Pb3Mo on an amorphous ZrO2 substrate
functional: ML-r²SCAN
remark: a learned potential made the glass; this method failed a lab check
gate electrode EWF: 4.14 eV

monoclinic Cr9Nb4N2 (C2)
functional: ML-r²SCAN
bulk elastic modulus: 186 GPa

monoclinic BaSb2 (P21/c)
functional: ML-GW (G0W0 from r²SCAN)
predicted band gap: 0.78 eV

LaScO3/Sr0.5Pb0.5Hf0.75Ti0.25O3 on PbSnO3(001)
functional: an ML model of a dielectric-dependent hybrid+SOC
remark: this method failed a lab check
CBM of Sr0.5Pb0.5Hf0.75Ti0.25O3 relative to LaScO3: -1.76 eV

Cmcm Ta3N5(001) on Pnna GeAsSe(001)
functional: ML-r²SCAN+rVV10
remark: this method failed a lab check
work of separation: 0.55 J/m^2

tetragonal ZnBaSi3 (I4mm), diffusion of interstitial Si, path: the easiest
functional: ML-r²SCAN on a learned potential's paths
migration energy barrier: 0.33 eV

Ta2Co/Cd2SeTe(001) Schottky contact
functional: ML-r²SCAN
interfacial energy per unit area (γ_int): 0.74 J/m^2

trigonal In2Mg2Te2Se3 (P-3m1)
functional: ML-r²SCAN+rVV10
bulk elastic modulus: 31.5 GPa

monoclinic RuCrNbMnO8 (P21/c)
functional: ML-r²SCAN+U
effective mass of electrons: 2.71 m0

In0.1875Al0.0625Ga0.75As/AlAs0.5625Sb0.4375 on In0.49Ga0.51As(001)
functional: ML-HSE06+SOC
remark: this method failed a lab check
CBM of AlAs0.5625Sb0.4375 relative to In0.1875Al0.0625Ga0.75As: 0.66 eV

amorphous Si0.7Ti0.24La0.06O1.97
functional: ML-r²SCAN
remark: a learned potential made the glass
formation energy E_f: -3.00 eV per atom

(Ga,Mo)O_x-inserted amorphous SiO2/HfO2 (inserted cations: 50% Ga, 50% Mo)
functional: ML-r²SCAN
remark: a learned potential made the glass; this method failed a lab check; the HfO2 is largely crystalline
Vth change: -0.018 V

V4W5Mo (P4/mmm)
functional: ML-r²SCAN
Drude plasma energy ħΩ_p: 6.89 eV

amorphous Ge0.42Se0.36Ti0.22
functional: ML-r²SCAN+rVV10
remark: a learned potential made the glass
ΔE_f: -0.39 eV per atom

monoclinic Bi2Al6Ba4B2O19 (Cm)
functional: ML-r²SCAN+rVV10
effective mass of a hole (m*_h): 8.7 m0

junction between GaAs0.625Sb0.375 and AlAs0.5625Sb0.4375 on InP(001)
functional: ML-HSE06+SOC
remark: this method failed a lab check
VBM of GaAs0.625Sb0.375 relative to AlAs0.5625Sb0.4375: 0.48 eV

amorphous Hf0.4Y0.32La0.2Al0.08O1.7
functional: ML-r²SCAN+rVV10
remark: a learned potential made the glass
modulus of elasticity in tension: 117 GPa

tetragonal BiFe2Ge2(001) surface (P-4c2)
functional: ML-r²SCAN
E_surf: 0.42 J/m^2

amorphous Al0.48Mg0.43Ta0.09O1.38
functional: an ML model of a learned potential
density (d): 3.66 g/cm^3

cubic Ta (Im-3m), Mo as a dilute alloying solute
functional: ML-r²SCAN
dissolution energy from the elemental solute: -0.34 eV

V(110) bonded to Ta2Si(101)
functional: ML-r²SCAN+rVV10
remark: this method failed a lab check
work of separation: 4.90 J/m^2

monoclinic C6H8CdN10O4 (C2/c)
functional: ML-r²SCAN+rVV10
effective mass of electrons: 11.9 m0

fcc Pt(111) on monoclinic Y2SiO5(20-1)
functional: ML-r²SCAN+rVV10 with HSE06 band edges
remark: this method failed a lab check
n-type barrier height: 3.57 eV

amorphous Si0.73P0.2Al0.07O2.06
functional: ML-r²SCAN
remark: a learned potential made the glass
dielectric constant κ (static): 4.03